Surrogate-model predictions for materials that may not exist (not first-principles results)

Calculations on a sulfur vacancy in Y2SeS2 (No. 71) (at the allowed chemical potentials that minimize its formation energy) with ML-r2SCAN+rVV10 with HSE06 band edges (remark: further charges may be stable) yield a defect formation energy at the valence band maximum (q = +2) of -2.10 eV.

Calculations on an yttrium vacancy in Y2O2(SO4) (yttrium oxysulfate) (No. 15) (at the allowed chemical potentials that minimize its formation energy) with ML-r2SCAN with HSE06 band edges (remark: further charges may be stable) yield a defect formation energy at the valence band maximum (q = +2) of 2.93 eV.